Provenance: each value below was estimated by a machine-learned model emulating the named method, and none was calculated or measured. Some random noise has been added.

ML-r2SCAN segregation energy per dopant atom for the Sn-on-Si substitution at an interface site in the EuSi2/SiGe (001) stack (remark: an idealized interface): -0.3 eV.
For interstitial Zn next to interstitial Zr in wurtzite GaN (P63mc), we find the ML-HSE06 binding energy of the complex (energy cost of separating the pair) for neutral pair from neutral constituents to be 0.6 eV.
For the Mo (110)/La2SiO5 (-101) junction incorporating N at 9.7 atoms per nm² (remark: this method failed a lab check: a work of adhesion's change between two substrates), the relaxed work of separation expected from ML-r2SCAN+rVV10 is 0.94 J/m².
At the ML-HSE06 level, the E_b (positive if bound) for neutral defects for a pair made of a W interstitial defect and a substitutional Nb impurity at the Ge site in zinc-blende Si0.5Ge0.5 (ordered alloy structure) is 1.5 eV.
In the ML-HSE06 description of the Zn_i defect held at a complex of one vacancy and four P on adjoining lattice sites in diamond-cubic Ge (remark: all defects neutral), the binding energy of the added interstitial is about 4.0 eV.
According to ML-r2SCAN, the segregation energy (best interface site versus semiconductor bulk, negative values favour pile-up) for TiIr on Si (001) with the Ag_i defect at the interface (remark: an idealized interface) equals -2.4 eV.
With exchange and correlation described by ML-HSE06, the total complex binding energy (summed formation energies of the neutral constituents minus that of the neutral cluster) for a monovacancy with two S and one Mg substituted in its first shell in diamond cubic Si (Fd-3m) is 7.5 eV.
Within the ML-HSE06 approximation, the neutral-interstitial binding energy for the defect in diamond cubic Si (Fd-3m) made by adding Cl at an interstitial site to the vacancy-centred B3V cluster takes the value about 5.2 eV.
[ML-r2SCAN+rVV10] The relaxed film-substrate work of separation for the TiN (001)/baddeleyite-type HfO2 (111) stack with Zr at 1/3 monolayer coverage between the layers (remark: this method failed a lab check: a work of adhesion's change between two substrates) is 1.9 J/m².
In the case of a substitutional Sb atom at the interface of Hf5Ge3 on SiGe (110) (remark: an idealized interface), the segregation energy (best interface site versus semiconductor bulk, negative values favour pile-up) from ML-r2SCAN is -0.8 eV.
The ML-HSE06 prediction for the pairing energy (positive if bound) for neutral defects of the vacancy-N pair (V<sub>B</sub>–N<sub>i</sub>) in h-boron nitride is about 6.2 eV.
Within the ML-HSE06 approximation, the binding energy (positive if they attract) (between neutral defects) for Pd at an interstitial site paired with Ti at an interstitial site in Si-I takes the value about 1.0 eV.
For a pair made of a substitutional Se impurity at the S site and the Li interstitial in cubic zinc(II) sulfide, the binding energy (positive if they attract) (between neutral defects) expected from ML-HSE06 is 0.5 eV.
The ML-r2SCAN value of the segregation energy (best interface site versus semiconductor bulk, negative values favour pile-up) for an interface between a-Al0.5Ca0.5O0.91N0.23 and Si3Ge (001) containing the W_i defect (remark: an idealized interface; a learned potential made the glass) is -0.7 eV.
Going by ML-r2SCAN, the dopant segregation energy for interstitial H at the junction of ZrGe2 and Si (001) (remark: an idealized interface) should be -1.32 eV.
